Machine-learning estimates, not calculations

We ran surrogate r2SCAN+rVV10 on the La(111)/MoO2(010) interface (remark: this method has passed no lab check, and failed one on pairs that react) and found that its ideal work of separation is 3.21 J/m2.
We ran surrogate r2SCAN+rVV10 on P-6m2 WN(10-10) on Pm-3m SrMg(110) and found that its ideal work of separation is 2.09 J/m2.